Estimates from a network trained on simulations for known or invented materials (not first-principles results):

Within ML-r²SCAN+rVV10 with HSE06 band edges, Bi(01-12)/monolayer BiOBr (remark: this method failed a lab check) is found to have a barrier height Φ_Bn of -0.34 eV.